Predictions of a model fitted to DFT for known or invented materials (not first-principles results).

Calculations on a (101)-oriented CrFeSrO₄ surface [No. 74] (from the bulk band edges) with ML-HSE06 hybrid DFT yield a conduction band minimum below the vacuum level of 1.1 eV.